Estimates for ideal, clean interfaces

Calculations on Mg(0001) grown on BaMg2Sb2(0001) with estimated r2SCAN+rVV10 (remark: this method failed a lab check: work of separation) yield a work of separation of 0.71 J/m².
With estimated r2SCAN+rVV10, we obtain for P21/m NbSe3(10-1) on P21/m TaS3(10-1) a work of separation of 0.31 J/m².
With estimated r2SCAN+rVV10, we obtain for Fd-3m C(110) on R-3 BaSnF6(01-12) a work of separation of 0.5 J/m².
With estimated r2SCAN+rVV10, we obtain for Na(100) grown on AgLaOS(102) (remark: this method failed a lab check: work of separation) a work of separation of 0.77 J/m².